Surrogate-model predictions

[ML-estimated HSE] germanium (Ge), defect pair of a substitutional Sb impurity and a substitutional Br impurity (SbGe–BrGe): E_bind (Br_Ge^{0} + Sb_Ge^{+1} + e⁻ -> (Br_Ge-Sb_Ge)^{0}, positive = bound) = 0.82 eV
[surrogate HSE] corundum (alumina), defect pair of an O vacancy and Nb substituting for Al (VO–NbAl) (remark: shallow levels aren't counted): trap level E_t − E_v (0/+1) = 5.14 eV
[ML-predicted HSE] alpha-quartz silica (space group P3221, #154), defect pair of Na substituting for Si and Ga substituting for Si (NaSi–GaSi) (remark: shallow levels aren't counted): trap level E_t − E_v (-4/-3) = 5.15 eV
[surrogate HSE] wurtzite beryllium oxide, defect pair of a Cu interstitial defect and C substituting for O (Cu_i–C_O) (remark: shallow levels aren't counted): trap level E_t − E_v (-3/-1) = 8.9 eV
[ML-HSE] aluminum arsenide (AlAs), defect pair of a Be interstitial defect and Mg substituting for Al (Be_i–Mg_Al): E_bind (Mg_Al^{-1} + Be_i^{0} -> (Mg_Al-Be_i)^{-1}, positive = bound) = 0.19 eV
[surrogate HSE] β-Ga2O3 (space group C2/m), interstitial F next to interstitial O (remark: shallow levels aren't counted): trap depth E_c − E_t (0/+1) = 3.2 eV
[ML-HSE] cubic yttrium oxide (space group Ia-3, #206), defect pair of Ga substituting for Y and Al substituting for Y (GaY–AlY): E_bind (neutral pair from neutral constituents, positive = bound) = 0.45 eV
[ML-predicted HSE] zinc-blende GaAs (space group F-43m), Zn on Ga's site next to interstitial vanadium (V, which isn't a vacancy): E_bind (Zn_Ga^{-1} + vanadium_i^{+2} -> (Zn_Ga-vanadium_i)^{+1}, positive = bound) = 0.82 eV
[surrogate HSE] molybdenite (molybdenum disulfide) (space group P63/mmc, #194), defect pair of Si substituting for Mo and Na substituting for Mo (SiMo–NaMo): E_bind (neutral pair from neutral constituents, positive = bound) = 1.31 eV
[ML-estimated HSE] 4H-silicon carbide (space group P63mc, #186), defect pair of S substituting for C and Br substituting for Si (SC–BrSi): E_bind (neutral pair from neutral constituents, positive = bound) = 2.38 eV
[ML-predicted HSE] silicon (Si), defect pair of a substitutional Ti impurity and a substitutional S impurity (TiSi–SSi): E_bind (neutral pair from neutral constituents, positive = bound) = 0.96 eV
[ML-estimated HSE] wurtzite GaN (space group P63mc), Al on Ga's site next to Ti on Ga's site: E_bind (Al_Ga^{0} + Ti_Ga^{0} -> (Al_Ga-Ti_Ga)^{0}, positive = bound) = 0.01 eV
[estimated HSE] monoclinic ordered Hf0.5Zr0.5O2 (space group Pc, #7), defect pair of a N interstitial defect and a Zr vacancy (N_i–V_Zr), ordered alloy phase (remark: shallow levels aren't counted): trap depth E_c − E_t (-1/+1) = 3.61 eV
[ML-predicted HSE] indium phosphide (InP), defect pair of Mg substituting for In and Ba substituting for In (MgIn–BaIn) (remark: shallow levels aren't counted): trap level E_t − E_v (-2/-1) = 0.7 eV
[ML-estimated HSE] bixbyite indium oxide, defect pair of Te substituting for O and C substituting for O (TeO–CO): E_bind (C_O^{+2} + Te_O^{0} -> (C_O-Te_O)^{+2}, positive = bound) = 0.9 eV
[ML-estimated HSE] zinc-blende CdTe (space group F-43m), interstitial Fe next to interstitial O (remark: shallow levels aren't counted): trap level E_t − E_v (0/+1) = 0.96 eV